Values estimated by a neural network for materials that may not exist (not calculations).

| formula | method | remark | density [g/cm³] |
|---|---|---|---|
| amorphous Ta37Hf34Zr29 oxide | ML-r2SCAN+rVV10 | a learned potential made the glass | 7.75 |